Estimated by a model fitted to DFT

YRh2(110) (Fd-3m)/TaRuSb(110) (F-43m) junction by ML-r²SCAN+rVV10 (remark: this method failed a lab check: work of separation) → ideal work of separation 3.47 J m-2
I41/amd ThSiO4(100) on P-3m1 SnS2(0001) by ML-r²SCAN+rVV10 → ideal work of separation 0.4 J m-2
Pt(111) (Fm-3m)/BeSe(110) (F-43m) junction by ML-r²SCAN+rVV10 (remark: this method failed a lab check: work of separation) → ideal work of separation 1.57 J m-2
TaN(100) (Fm-3m)/SrHCl(001) (P4/nmm) junction by ML-r²SCAN+rVV10 (remark: this method failed a lab check: work of separation) → ideal work of separation 0.35 J m-2